Sr₂Cu₂ScAlO₇ [Ima2] by ML-r²SCAN+U => 13 component of the elastic stiffness tensor in Voigt notation 77 GPa
BaYTe₄ [Pm] by ML-r²SCAN+rVV10 => 13 component of the elastic stiffness tensor in Voigt notation 24 GPa
V₃Cu₂O₆ [C222] by ML-DFT (r2SCAN) => 13 component of the elastic stiffness tensor in Voigt notation 119 GPa
LaPa₅Ge₂ [R3c] by ML-DFT (r2SCAN) => 13 component of the elastic stiffness tensor in Voigt notation 59 GPa
Sc₆IrZn₅ [Cmmm] by ML-DFT (r2SCAN) => 13 component of the elastic stiffness tensor in Voigt notation 75 GPa
MnPdSi₄ [C2/m] by ML-r²SCAN+rVV10 => 13 component of the elastic stiffness tensor in Voigt notation 90 GPa
Si₂Ni₂Sn₃ [Pbcm] by ML-DFT (r2SCAN) => 13 component of the elastic stiffness tensor in Voigt notation 60 GPa
Sc3Ti6Al3N2 [P-3m1] by ML-DFT (r2SCAN) => 13 component of the elastic stiffness tensor in Voigt notation 55 GPa
Mg₂Y₃Pt₂ [Fddd] by ML-DFT (r2SCAN) => 13 component of the elastic stiffness tensor in Voigt notation 49 GPa
CoCr₃O₈ [C2/m] by ML-r²SCAN+U => 13 component of the elastic stiffness tensor in Voigt notation 45 GPa
SbB3Se6 [P21/m] by ML-r²SCAN+rVV10 => 13 component of the elastic stiffness tensor in Voigt notation 16 GPa
YCoGaAu [R3m] by ML-DFT (r2SCAN) => 13 component of the elastic stiffness tensor in Voigt notation 64 GPa